Within ML-r2SCAN meta-GGA, CdDyBi3Si3O13 (P-1) is found to have a bulk modulus of 85 GPa. MgScZr2O5N (P1) was studied in ML-r2SCAN meta-GGA, where its hole mass equals 4.7 m_e. Hf3Ga2SiGe2N10 (P1) was studied in ML-HSE06 hybrid DFT, where its estimated band gap equals 3.10 eV. Immm Sr2PdO3(001) on P63/mmc SrCuAs(10-10) was studied in ML-r2SCAN+rVV10 (remark: this method failed a lab check), where its work of separation equals 0.81 J/m².